Estimates for ideal, clean interfaces

At the estimated r2SCAN+rVV10 level, Pm-3m CoGa(111) on P63/mmc Ti2AlN(0001) shows a work of separation of 5.1 J/m². At the estimated r2SCAN+rVV10 level, a film of hexagonal TaSi₂ (101̄0) on cubic K₂PtCl₆ (100) (remark: this method failed a lab check: work of separation) shows a work of separation of 0.8 J/m². At the estimated r2SCAN+rVV10 level, a film of orthorhombic Ni₃B (010) on hexagonal CdSe (101̄0) (remark: this method failed a lab check: work of separation) shows a work of separation of 2 J/m². At the estimated r2SCAN+rVV10 level, a film of orthorhombic NbB (010) on cubic ZrRu (100) shows a work of separation of 6.8 J/m². At the estimated r2SCAN+rVV10 level, a film of hexagonal AlTi₄N₃ (0001) on cubic InAs (100) (remark: this method failed a lab check: work of separation) shows a work of separation of 3.3 J/m². According to estimated r2SCAN+rVV10, a film of trigonal TiTe₂ (0001) on cubic NdB₆ (111) has a work of separation of 0.5 J/m². At the estimated r2SCAN+rVV10 level, P63/mmc BN(0001) on Fm-3m PbSe(111) shows a work of separation of 0.2 J/m². At the estimated r2SCAN+rVV10 level, P4/nmm BaHCl(001) on I4/mmm Sr4As2O(001) shows a work of separation of 0.2 J/m². According to estimated r2SCAN+rVV10, P63/mmc Tb(10-10) on Fm-3m RbH(100) (remark: this method failed a lab check: work of separation) has a work of separation of 0.6 J/m². At the estimated r2SCAN+rVV10 level, a film of cubic HoTl (100) on hexagonal MoTe₂ (0001) (remark: this method failed a lab check: work of separation) shows a work of separation of 1.4 J/m². At the estimated r2SCAN+rVV10 level, a film of trigonal PtTe₂ (0001) on tetragonal BaSe₃ (101) (remark: this method failed a lab check: work of separation) shows a work of separation of 0.4 J/m². According to estimated r2SCAN+rVV10, a film of cubic YB₆ (110) on tetragonal AgGaS₂ (101) (remark: this method failed a lab check: work of separation) has a work of separation of 1.4 J/m². At the estimated r2SCAN+rVV10 level, a film of cubic NbFeSb (110) on monoclinic ZnV₂O₆ (001) shows a work of separation of 1.4 J/m². According to estimated r2SCAN+rVV10, a film of hexagonal CaP (101̄0) on cubic ZnSe (110) has a work of separation of 1 J/m². According to estimated r2SCAN+rVV10, a film of orthorhombic PtSi (100) on monoclinic Co₂Al₉ (101) has a work of separation of 3.4 J/m². At the estimated r2SCAN+rVV10 level, a film of cubic CuAu₃ (110) on cubic YNiBi (110) (remark: this method failed a lab check: work of separation) shows a work of separation of 2.3 J/m².